Surrogate-model predictions

{"compound": "beta-Ga2O3", "space_group": "C2/m", "system": "Cl-on-O substitution and interstitial Co on neighbouring sites", "method": "ML-HSE06", "binding energy, neutral complex from neutral partners [eV]": -0.52}
{"compound": "4H-SiC", "system": "1NN complex of one Au atom in place of a host Si atom with Al at a site normally held by Si", "method": "ML-HSE06", "energy released by the reaction Al_Si(0) + Au_Si(0) → Al_Si–Au_Si(0) [eV]": 0.49}
{"compound": "wurtzite BeO", "space_group": "P63mc", "system": "interstitial H atom immediately neighbouring the Ti_Be substitutional defect", "method": "ML-predicted HSE06", "binding energy (positive if they attract) (Ti_Be(-2) + H_i(-1) → Ti_Be–H_i(-3)) [eV]": 0.17}
{"compound": "diamond cubic Si", "system": "P substituting for Si beside Br substituting for Si", "method": "ML-HSE06", "binding energy with pair and constituents neutral [eV]": 1.19}
{"compound": "β-Si3N4", "system": "Ba on Si's site next to P on Si's site", "method": "surrogate HSE06", "binding energy for Ba_Si(-2) + P_Si(+1) → Ba_Si–P_Si(-1) [eV]": 1.84}
{"compound": "alpha-SnO", "system": "As on the O sublattice and an interstitial Co atom on neighbouring sites", "method": "ML-estimated HSE06", "E_B (neutral) [eV]": 1.14}
{"compound": "wurtzite AlN", "space_group": "P63mc", "system": "Sn substituting for Al as a nearest neighbour of C substituting for N", "method": "ML-HSE06", "binding energy (attraction positive) for C_N(-1) + Sn_Al(-1) → C_N–Sn_Al(-2) [eV]": -0.07}
{"compound": "wurtzite GaN", "system": "single Ti atom replacing Ga directly beside one Al atom in place of a host Ga atom", "method": "ML-estimated HSE06", "equilibrium binding energy at mid-gap [eV]": 0.01}
{"compound": "cubic InP", "space_group": "F-43m", "system": "single Zr atom replacing In immediately neighbouring Mg substituting for In", "method": "estimated HSE06", "binding energy (positive if they attract) (between neutral defects) [eV]": 1.63}
{"compound": "α-quartz SiO2", "system": "single As atom replacing Si in the first coordination shell of one Cu atom in place of a host Si atom", "method": "estimated HSE06", "binding energy (positive if they attract) (As_Si(+1) + Cu_Si(-1) → As_Si–Cu_Si(0)) [eV]": 1.63}
{"compound": "zinc-blende SiGe", "space_group": "F-43m", "system": "nearest-neighbor pair of a Ni atom at an interstitial site and N on the Si site, an ordered alloy", "method": "surrogate HSE06", "binding energy (positive if they attract) (Fermi level at mid-gap) [eV]": 0.62}
{"compound": "zinc-blende GaSb", "space_group": "F-43m", "system": "As atom occupying a Sb site next to substitutional C on the Ga sublattice", "method": "surrogate HSE06", "energy gain upon As_Sb(0) + C_Ga(-1) → As_Sb–C_Ga(-1) [eV]": 0.23}
{"compound": "zircon (ZrSiO4)", "system": "Ge substituting for Zr directly beside Al occupying one Si site", "method": "estimated HSE06", "stabilization energy of the pair in Al_Si(0) + Ge_Zr(+1) → Al_Si–Ge_Zr(+1) [eV]": 0.44}
{"compound": "bixbyite In2O3", "space_group": "Ia-3", "system": "La on the In sublattice and C at a site normally held by O side by side", "method": "ML-predicted HSE06", "binding energy (attraction positive) for C_O(+2) + La_In(0) → C_O–La_In(+2) [eV]": 0.05}
{"compound": "rutile TiO2", "system": "first-neighbour pair formed by a single Fe atom replacing Ti and one Ag atom in place of a host Ti atom", "method": "estimated HSE06", "binding energy associated with Ag_Ti(-1) + Fe_Ti(-1) → Ag_Ti–Fe_Ti(-2) [eV]": 0.23}
{"compound": "HfSiO4", "space_group": "I41/amd", "system": "Ba occupying one Hf site in the first coordination shell of C substituting for O", "method": "ML-predicted HSE06", "binding energy (attraction positive) for Ba_Hf(-2) + C_O(+4) → Ba_Hf–C_O(+2) [eV]": 4.57}